# Estimates from a network trained on simulations for materials that may not exist (not first-principles results)

Calculations on a Mg-for-B substitution (MgB) in zinc-blende BN with ML-DFT-r2SCAN (remark: further charges may be stable) yield a (+/0) level relative to the valence band maximum of 0.2 eV. Calculations on interstitial H in MoSeS in P63mc with ML-DFT-HSE06 (remark: further charges may be stable) yield a (+/0) level relative to the valence band maximum of 1.0 eV. Calculations on a native Rh interstitial (Rh_i) in NaSrRhH6 in No. 216 with ML-r2SCAN with HSE06 band edges (remark: further charges may be stable) yield a (+/0) level relative to the valence band maximum of 2.9 eV. With ML-DFT-HSE06, we obtain for a native In interstitial (In_i) in ordered In1.5Ga0.5Te3 in No. 148 (remark: further charges may be stable) a (+/0) level relative to the valence band maximum of 0.6 eV. With ML-DD-RSH-CAM, we obtain for an O-site vacancy (VO) in cubic antiperovskite K3OI (remark: further charges may be stable) a (+/0) level relative to the valence band maximum of 3.2 eV. With ML-r2SCAN+rVV10 with HSE06 band edges, we obtain for a Zn-for-Sn substitution (ZnSn) in SnSiS3 in No. 12 (remark: further charges may be stable) a (+/0) level relative to the valence band maximum of 0.1 eV. With ML-DFT-HSE06, we obtain for a Sb-for-Ge substitution (SbGe) in Ag2MgGeO4 in No. 82 (remark: further charges may be stable) a (+/0) level relative to the valence band maximum of 1.9 eV. Calculations on a Dy-on-Ca antisite (DyCa) in Ca2DyNbO6 in No. 14 with ML-DFT-HSE06 (remark: further charges may be stable; 4f levels left out) yield a (+/0) level relative to the valence band maximum of 4.5 eV. With ML-r2SCAN with HSE06 band edges, we obtain for a Ta-site vacancy (VTa) in Ta2MoO8 in No. 1 (remark: further charges may be stable) a (+/0) level relative to the valence band maximum of 1.2 eV. Calculations on an Au-on-Se antisite (AuSe) in AuIn5Se8 in No. 111 with ML-r2SCAN+rVV10 with HSE06 band edges (remark: further charges may be stable) yield a (+/0) level relative to the valence band maximum of 0.8 eV. Calculations on a Pd-for-Zr substitution (PdZr) in Sr7Zr(BO3)6 in No. 148 with ML-DFT-HSE06 (remark: further charges may be stable) yield a (+/0) level relative to the valence band maximum of 0.4 eV. Calculations on a P-for-Si substitution (PSi) in Zn2SiO4 in No. 122 with ML-DFT-HSE06 (remark: further charges may be stable) yield a (+/0) level relative to the valence band maximum of 4.8 eV. With ML-r2SCAN+rVV10 with HSE06 band edges, we obtain for a Se-for-As substitution (SeAs) in Ba3Si2As4 in No. 15 (remark: further charges may be stable) a (+/0) level relative to the valence band maximum of 1.3 eV. Calculations on an Al-for-Mg substitution (AlMg) in tetragonal Mg2TiO4 with ML-DFT-HSE06 (remark: further charges may be stable) yield a (+/0) level relative to the valence band maximum of 4.2 eV. Calculations on an O-on-S antisite (OS) in YScO2S in No. 11 with ML-r2SCAN with HSE06 band edges (remark: further charges may be stable) yield a (+/0) level relative to the valence band maximum of 0.3 eV. Calculations on a Sr-for-Ag substitution (SrAg) in kesterite-type Ag2ZnGeSe4 with ML-r2SCAN with HSE06 band edges (remark: further charges may be stable) yield a (+/0) level relative to the valence band maximum of 1.2 eV. With ML-DFT-HSE06, we obtain for N on Sn's site in TiSnO4 in Cm (remark: further charges may be stable) a (+/0) level relative to the valence band maximum of 1.4 eV. With ML-r2SCAN with HSE06 band edges, we obtain for a native Al interstitial (Al_i) in Ba2Al2O5 in No. 28 (remark: further charges may be stable) a (+/0) level relative to the valence band maximum of 4.6 eV. Calculations on Ni on Mg's site in MgCd2Te3 in Cc with ML-r2SCAN+rVV10 with HSE06 band edges (remark: further charges may be stable) yield a (+/0) level relative to the valence band maximum of 0.1 eV. Calculations on a Sr-for-Sb substitution (SrSb) in In3SbSe6 in No. 2 with ML-r2SCAN+rVV10 with HSE06 band edges (remark: further charges may be stable) yield a (+/0) level relative to the valence band maximum of 0.3 eV. With ML-DFT-HSE06, we obtain for interstitial Al in Zn2AlPN4 in I-4 (remark: further charges may be stable) a (+/0) level relative to the valence band maximum of 4.0 eV. Calculations on a Mo-for-Sb substitution (MoSb) in YPdSb in No. 216 with ML-DFT-HSE06 (remark: further charges may be stable) yield a (+/0) level relative to the valence band maximum of 0.0 eV. With ML-DD-RSH-CAM, we obtain for an O-site vacancy (VO) in Tb9Dy3Sc4O24 in No. 145 (remark: further charges may be stable; 4f levels left out) a (+/0) level relative to the valence band maximum of 5.2 eV. Calculations on As on Rb's site in Rb2Mg2BiAs in P4mm with ML-DD-RSH-CAM (remark: further charges may be stable) yield a (+/0) level relative to the valence band maximum of 0.5 eV.